ML estimates for real and hypothetical materials (not calculations):

Q: What does ML-HSE06 on a learned potential's paths give for Mg vacancy migration in trigonal Mg3Sn6O11 (P-3m1, trigonal) (ion charge: 2, path: the easiest)?
A: The migration barrier is 1.55 eV.

Q: What does ML-r2SCAN+rVV10 give for amorphous Hf66Ta23Si11 oxide (remark: a learned potential made the glass)?
A: The mass density is 8.26 g/cm^3.

Task: estimate the ML-HSE06 result for orthorhombic K3RbSe6 (Cmme, orthorhombic).
Answer: estimated band gap E_g 1.61 eV

Q: What does ML-r²SCAN give for tetragonal Ce2YPaO8 (I-4m2, tetragonal)?
A: The static ε_r is 29.9.

Task: estimate the ML-HSE06 result for a neutral Te vacancy in CaBe3Te4 (P-43m) (Te-rich).
Answer: formation enthalpy 3.51 eV

Task: estimate the ML-r²SCAN result for tetragonal YPd6Si2 (P4/mmm, tetragonal).
Answer: bulk modulus B_0 160 GPa

Task: estimate the ML-r2SCAN and HSE06 result for cubic KBa2IO6 (Fm-3m, cubic).
Answer: static ε_r 14.6

Task: estimate the ML model of a dielectric-dependent hybrid + SOC result for the junction between CaHf0.25Zr0.75O3 and AgTaO3, (001) orientation, at the in-plane lattice constant of CaZr0.5Sn0.5O3 (remark: this method failed a lab check).
Answer: conduction-band edge of the second layer above that of the first layer -1.97 eV

Q: What does ML-r2SCAN+rVV10 with HSE06 band edges give for cubic La2O3(110) contacted by orthorhombic Nb2B3(010) (remark: this method failed a lab check)?
A: The Schottky barrier to the conduction band is 0.94 eV.

Task: estimate the ML-r2SCAN with HSE06's shift result for non-crystalline Lu0.54Ta0.37W0.09O2.005 (remark: a learned potential made the glass; this method failed a lab check).
Answer: estimated band gap energy by the Tauc method 4.54 eV

Task: estimate the ML-HSE06 result for SrB2O4 (R3c) (remark: without LO-TO splitting).
Answer: ω_max(Γ) 1515 cm⁻¹

Q: What does ML-r2SCAN+rVV10 give for rhombohedral NaAcTe2 (R-3m, rhombohedral)?
A: The bulk modulus B_0 is 28.9 GPa.

Q: What does ML-r²SCAN give for tetragonal Ti2Ni2Pd (P4/mbm, tetragonal)?
A: The shear modulus is 76 GPa.

Q: What does ML-r²SCAN give for tetragonal HfTiZn2 (P4/mmm, tetragonal)?
A: The bulk modulus B_0 is 122 GPa.

Task: estimate the ML-r2SCAN+rVV10 result for non-crystalline B0.54Mg0.29Si0.17O1.44 (remark: a learned potential made the glass).
Answer: mass density 2.33 g/cm^3

Q: What does ML-r2SCAN+U+rVV10 give for orthorhombic ZnGe(SO4)3 (Aem2, orthorhombic)?
A: The shear modulus is 33.4 GPa.

Q: What does ML-r2SCAN+rVV10 give for Cr2Te2BrCl (Pmm2)?
A: The estimated band gap E_g is 0.00 eV.

Q: What does ML-DD-RSH-CAM give for Sb vacancy in BaZnSnSbS2F7 (P-1) (remark: further charges may be stable)?
A: The charge-state transition level (0/1-) referenced to the VBM is 1.75 eV.

Q: What does ML-r²SCAN give for tetragonal MgTaNi2 (P4/mmm, tetragonal)?
A: The plasma frequency is 5.31 eV.

Task: estimate the ML-r2SCAN+rVV10 result for monolayer HfSe2 on Tl(10-10).
Answer: work per unit area to rigidly separate the interface 0.48 J m-2

Q: What does ML-r²SCAN give for the (0001) surface of NiTiO3 (R-3)?
A: The ionization energy is 5.49 eV.

Q: What does ML-PBEsol+U give for CaBr2O4 (Cmcm) (remark: without LO-TO splitting)?
A: The ω_max(Γ) is 739 cm⁻¹.

Task: estimate the ML-r²SCAN result for an orthorhombic LaAlS3(111) slab (Pnma, orthorhombic) (from the bulk band edges).
Answer: ionization energy 5.94 eV

Q: What does ML-r²SCAN give for monoclinic Mn2W2O9 (C2/c, monoclinic)?
A: The enthalpy of formation is -2.15 eV atom⁻¹.

Task: estimate the ML-HSE06 result for non-crystalline Ge–Te (25 at.% Ge and 75 at.% Te) (remark: a learned potential made the glass).
Answer: estimated electronic band gap ignoring tail states 1.23 eV

Task: estimate the ML-r2SCAN+rVV10 result for Ag(001) on NbO(110) (niobium monoxide structure) (remark: this method failed a lab check).
Answer: work of separation 2.07 J m-2

Task: estimate the ML-r²SCAN result for the (001) surface of Y4GaTe2Se (P2/m).
Answer: surface energy per unit area 0.91 J m-2

Task: estimate the ML-r2SCAN, quasi-harmonic to first order result for RhP2 (Cmmm).
Answer: α_V/3 at 300 K (r2SCAN) 5.8 ppm/K

Q: What does ML-r²SCAN give for monoclinic Sr6Y4AgAs6Rh11 (C2/m, monoclinic)?
A: The plasma frequency is 2.33 eV.

Task: estimate the ML-r²SCAN result for the (11-20) surface of FrNaMoSe4 (P3m1).
Answer: ionization energy 5.19 eV

Q: What does ML-r2SCAN with HSE06 band edges give for Ga substituting for Sc in rhombohedral Ba3Sc4O9 (R-3m, rhombohedral) (remark: further charges may be stable)?
A: The charge-state transition level (0/1-) referenced to the VBM is 4.46 eV.

Task: estimate the ML-r²SCAN result for tetragonal Sr3Mn2AgBiP2 (I4/mmm, tetragonal) (remark: without LO-TO splitting).
Answer: ω_max(Γ) 289 cm⁻¹